# Learned estimates of DFT results for materials that may not exist (not calculations)

ML-r²SCAN predicts that Ga3AlP4 (I-42m) has an orientation-averaged linear expansion coefficient α(300 K) of 4.8 ppm/°C.
ML-r²SCAN gives BaSr2In2Sn2Rh3 (R3c) an orientation-averaged linear expansion coefficient α(300 K) of 13.9 ppm/°C.
ML-r2SCAN, quasi-harmonic to first order predicts that Si3AcN (Cmcm) has a direction-averaged linear expansion coefficient αL(300 K) computed with the r2SCAN functional of 9.1 ppm/°C.
ML-r2SCAN, quasi-harmonic to first order predicts that SrSc2Co6TeS8 (R-3) has a direction-averaged linear expansion coefficient αL(300 K) computed with the r2SCAN functional of 12.5 ppm/°C.
ML-r2SCAN, quasi-harmonic to first order predicts that PrGaN2O8 (P-1) has a direction-averaged linear expansion coefficient αL(300 K) computed with the r2SCAN functional of 14.7 ppm/°C.
ML-r2SCAN, quasi-harmonic to first order predicts that Si4Ir3Pt (Pnma) has a direction-averaged linear expansion coefficient αL(300 K) computed with the r2SCAN functional of 7.3 ppm/°C.
ML-r2SCAN, quasi-harmonic to first order gives YNb3Fe8CoSi4 (C2/m) a direction-averaged linear expansion coefficient αL(300 K) computed with the r2SCAN functional of 8.1 ppm/°C.
ML-r2SCAN, quasi-harmonic to first order predicts that Y3S4 (I-43d) has a direction-averaged linear expansion coefficient αL(300 K) computed with the r2SCAN functional of 19.5 ppm/°C.
ML-r2SCAN, quasi-harmonic to first order gives BiAl3Te2 (I-42m) a direction-averaged linear expansion coefficient αL(300 K) computed with the r2SCAN functional of 7.0 ppm/°C.
ML-r²SCAN gives Zr3SiC2 (P6_3/mmc) an orientation-averaged linear expansion coefficient α(300 K) of 6.8 ppm/°C.
ML-r2SCAN, quasi-harmonic to first order gives Ca2Pb3O8 (R-3m) a direction-averaged linear expansion coefficient αL(300 K) computed with the r2SCAN functional of 7.9 ppm/°C.
ML-r²SCAN predicts that RbGe (P-43n) has an orientation-averaged linear expansion coefficient α(300 K) of 28.2 ppm/°C.
ML-r2SCAN, quasi-harmonic to first order predicts that Li4Sr3Si2N6 (R3m) has a direction-averaged linear expansion coefficient αL(300 K) computed with the r2SCAN functional of 12.3 ppm/°C.
ML-r2SCAN, quasi-harmonic to first order gives Ta2GaBi (P63/mmc) a direction-averaged linear expansion coefficient αL(300 K) computed with the r2SCAN functional of 8.1 ppm/°C.
ML-r2SCAN+U gives MnGa2F6 (Cmmm) an orientation-averaged linear expansion coefficient α(300 K) of 13.6 ppm/°C.
ML-r²SCAN predicts that Ce5O(PO4)6 (R-3) has an orientation-averaged linear expansion coefficient α(300 K) of 4.7 ppm/°C.
ML-r2SCAN, quasi-harmonic to first order gives LiYbZr15W3N16O17 (P2/c) a direction-averaged linear expansion coefficient αL(300 K) computed with the r2SCAN functional of 6.2 ppm/°C.
ML-r2SCAN, quasi-harmonic to first order gives Cs2Rb6Mn3Al4N9 (P-3m1) a direction-averaged linear expansion coefficient αL(300 K) computed with the r2SCAN functional of 17.8 ppm/°C.
ML-r²SCAN gives SrSb2Te4 (I4/mmm) an orientation-averaged linear expansion coefficient α(300 K) of 20.3 ppm/°C.
ML-r2SCAN, quasi-harmonic to first order predicts that CaYBiS4 (P2/m) has a direction-averaged linear expansion coefficient αL(300 K) computed with the r2SCAN functional of 11.4 ppm/°C.
ML-r2SCAN, quasi-harmonic to first order predicts that BeMoN2 (R3m) has a direction-averaged linear expansion coefficient αL(300 K) computed with the r2SCAN functional of 5.0 ppm/°C.
ML-r2SCAN, quasi-harmonic to first order gives Sm3In4Al4 (Immm) a direction-averaged linear expansion coefficient αL(300 K) computed with the r2SCAN functional of 14.5 ppm/°C.
ML-r²SCAN predicts that CoNb3S6 (P6322) has an orientation-averaged linear expansion coefficient α(300 K) of 9.7 ppm/°C.
ML-r²SCAN predicts that Ba4PtO6 (R-3c) has an orientation-averaged linear expansion coefficient α(300 K) of 12.7 ppm/°C.